Machine-learning estimates, not calculations

We ran ML-r2SCAN+rVV10 on the Si-terminated V3Si(111) (A15 structure)–Sc(0001) interface (remark: this method has passed no lab check, and failed one on pairs that react) and found that its W_sep is 3.6 J/m².

We ran ML-r2SCAN+rVV10 on the YF3(010)/Rh2S3(010) interface and found that its W_sep is 0.4 J/m².

When the ZrO2(210) (polar orthorhombic hafnia structure)–Cu(001) interface is calculated with ML-r2SCAN+rVV10 (remark: this method failed a lab check: a work of adhesion's change between two substrates), the W_sep is 1.2 J/m².

We ran ML-r2SCAN+rVV10 on Fm-3m Ar(111) on P-1 CaGe2O5(100) and found that its W_sep is 0.2 J/m².

We ran ML-r2SCAN+rVV10 on the LiF(100)/CsS(010) interface and found that its W_sep is 0.2 J/m².

When R-3m RbHoS2(10-14) on R-3m RbErS2(10-14) is calculated with ML-r2SCAN+rVV10, the W_sep is 1 J/m².

When P6/mmm YCu5(11-21) on Pnnm Pd2B(010) is calculated with ML-r2SCAN+rVV10, the W_sep is 3.2 J/m².

When the PdSi(011)/VN(100) interface is calculated with ML-r2SCAN+rVV10, the W_sep is 1.7 J/m².